Estimated by a model fitted to DFT

compound & functional & remark & W$_{sep}$ [J m-2] \\
\hline
CsBr(110) grown on cubic CdS(110) & surrogate r2SCAN+rVV10 & - & 0.45 \\
Pm-3m LaAlO3(100) on Fm-3m MgS(100) & surrogate r2SCAN+rVV10 & - & 1.08 \\
TiSe(10-10) grown on CrO$_2$(101) & surrogate r2SCAN+rVV10 & - & 1.36 \\
I4/mmm HfH2(101) on P-6m2 TaN(10-10) & surrogate r2SCAN+rVV10 & - & 3.04 \\
Zr$_2$Ni(110) grown on YPt$_2$(111) & surrogate r2SCAN+rVV10 & - & 4.41 \\
Sr$_3$SnO(100) grown on TbHg(110) & surrogate r2SCAN+rVV10 & - & 1.45 \\
P21/c Co2Al9(011) on Fm-3m YP(100) & surrogate r2SCAN+rVV10 & - & 1.41 \\
Ni$_5$Ge$_3$(110) grown on TaTe$_2$(20-1) & surrogate r2SCAN+rVV10 & - & 1.21 \\
TlBiTe$_2$(0001) grown on Te$_2$O$_5$(100) & surrogate r2SCAN+rVV10 & - & 0.63 \\
NiSi(001) grown on WP$_2$(021) & surrogate r2SCAN+rVV10 & - & 2.69 \\
P4/mmm CuAu(001) on Pnnm RuP2(010) & surrogate r2SCAN+rVV10 & this method failed a lab check: work of separation & 2.7 \\
Fm-3m SnTe(100) on P42/mnm ZnSb2O6(100) & surrogate r2SCAN+rVV10 & - & 0.94 \\
Mo$_3$Ge(100) grown on Ti$_6$O(10-10) & surrogate r2SCAN+rVV10 & - & 4.8 \\
Bi$_2$Te$_2$Se(0001) grown on monoclinic BiVO$_4$(010) & surrogate r2SCAN+rVV10 & - & 0.29 \\
Mg(10-11) grown on RuAl$_2$(001) & surrogate r2SCAN+rVV10 & this method failed a lab check: work of separation & 2.1 \\
TaS$_2$(0001) grown on InGaP$_2$(100) [zincblende (110)] & surrogate r2SCAN+rVV10 & this method failed a lab check: work of separation & 0.45 \\
FePd(001) grown on NbPd$_3$(001) & surrogate r2SCAN+rVV10 & - & 5.39 \\
CuAl(11-2) grown on cubic HfO$_2$(110) & surrogate r2SCAN+rVV10 & this method failed a lab check: work of separation & 1.53 \\
PtSn$_2$(110) grown on NbB(001) & surrogate r2SCAN+rVV10 & - & 2.63 \\
CoAsS(010) grown on ZrSe$_3$(001) & surrogate r2SCAN+rVV10 & - & 0.28 \\
K$_2$S(110) grown on SrBi$_2$O$_4$(100) & surrogate r2SCAN+rVV10 & - & 0.3 \\
Sm$_2$O$_2$S(0001) grown on RbErO$_2$(0001) & surrogate r2SCAN+rVV10 & - & 0.11 \\
I41/a BaMoO4(101) on P21/c SrNb2O6(101) & surrogate r2SCAN+rVV10 & - & 0.9 \\
NdS$_2$(100) grown on orthorhombic SrZrO$_3$(010) & surrogate r2SCAN+rVV10 & - & 1.4 \\
BAs(100) grown on BeSiN$_2$(010) & surrogate r2SCAN+rVV10 & - & 2.3 \\
AlTaO$_4$(010) grown on PbTe(110) & surrogate r2SCAN+rVV10 & - & 0.49 \\
WS$_2$(0001) grown on Y$_6$WO$_{12}$(11-20) & surrogate r2SCAN+rVV10 & - & 0.43 \\
cubic La(100) grown on GaAs(110) & surrogate r2SCAN+rVV10 & this method failed a lab check: work of separation & 2.13 \\
CuS$_2$(100) grown on BaSnO$_3$(110) & surrogate r2SCAN+rVV10 & this method failed a lab check: work of separation & 0.78 \\
ZrTe$_5$(010) grown on BaTe$_3$(100) & surrogate r2SCAN+rVV10 & this method failed a lab check: work of separation & 0.23 \\
HfW$_2$(111) grown on ZrRh$_3$(111) & surrogate r2SCAN+rVV10 & - & 5.54 \\
Fm-3m HfO2(110) on I23 Bi12SiO20(110) & surrogate r2SCAN+rVV10 & - & 1.56 \\